# Estimates from a network trained on simulations for materials that may not exist (not calculations)

[ML-DFT-r2SCAN] amorphous Si52B48 oxynitride with 25% N (remark: a learned potential made the glass): static dielectric constant = 4.28
[ML-r2SCAN+rVV10] Al1 Ga1 P2 (#26): isotropic average of the lattice thermal conductivity tensor at room temperature without isotopic disorder (phonon Boltzmann equation, r2SCAN meta-GGA) = 55 W/(m·K)